Calculated results with some random noise added

Q: What does approximate HSE06 give for a vacancy of Si next to interstitial O in diamond cubic Si (Fd-3m)?
A: The pairing energy (energy released on pairing) for V_Si[1+] + O_i[0] ⇌ (V_Si–O_i)[1+] is 1.35 eV.

Task: estimate the approximate HSE06 result for In on Cd's site next to a vacancy of Te in zinc-blende CdTe (F-43m).
Answer: pairing energy (energy released on pairing) for In_Cd[1+] + V_Te[0] + 2 e⁻ ⇌ (In_Cd–V_Te)[1-] 0.42 eV

Task: estimate the approximate HSE06 result for a pair made of N on the O site and Zn on the Sn site in rutile tin(IV) oxide (P42/mnm, No. 136).
Answer: pairing energy (energy released on pairing) for neutral pair from neutral constituents 2.03 eV

Task: estimate the approximate HSE06 result for a pair made of an As-on-Ga antisite defect and Se on the As site in gallium monoarsenide (GaAs).
Answer: pairing energy (energy released on pairing) for EF at the CBM 0.36 eV

Q: What does approximate HSE06 give for a pair made of C on the N site and the F interstitial in gallium mononitride (GaN) (remark: C_N–F_i can rearrange into a lower defect; F_i can rearrange into a lower defect)?
A: The pairing energy (energy released on pairing) for EF at the CBM is -0.06 eV.

Q: What does approximate HSE06 give for a pair made of F on the O site and Lu on the Hf site in baddeleyite-type hafnium(IV) oxide?
A: The pairing energy (energy released on pairing) for F_O[1+] + Lu_Hf[1-] ⇌ (F_O–Lu_Hf)[0] is 0.51 eV.

Q: What does approximate HSE06 give for a pair made of W on the Hf site and an O vacancy in monoclinic hafnium zirconate (HfZrO4) (Pc, No. 7) (ordered alloy)?
A: The pairing energy (energy released on pairing) for W_Hf[0] + V_O[1+] ⇌ (W_Hf–V_O)[1+] is 0.96 eV.

Task: estimate the approximate HSE06 result for C on O's site next to Ge on Ga's site in β-Ga2O3 (C2/m).
Answer: pairing energy (energy released on pairing) for neutral pair from neutral constituents 1.49 eV

Q: What does approximate HSE06 give for a pair made of Al on the Ti site and an O vacancy in antiferrodistortive strontium titanium trioxide (remark: sensitive to the host's soft mode; the perfect host can distort, which the reference lacks)?
A: The pairing energy (energy released on pairing) for neutral pair from neutral constituents is 3.26 eV.

Q: What does approximate HSE06 give for Si on Sb's site next to Te on Sb's site in zinc-blende GaSb (F-43m)?
A: The pairing energy (energy released on pairing) for neutral pair from neutral constituents is 1.34 eV.

Task: estimate the approximate HSE06 result for Sr on La's site next to a vacancy of Al in rhombohedral LaAlO3 (R-3c).
Answer: pairing energy (energy released on pairing) for EF at midgap -0.19 eV

Q: What does approximate HSE06 give for a pair made of F on the O site and a Mg vacancy in magnesium monoxide (MgO)?
A: The pairing energy (energy released on pairing) for F_O[1+] + V_Mg[0] ⇌ (F_O–V_Mg)[1+] is 0.48 eV.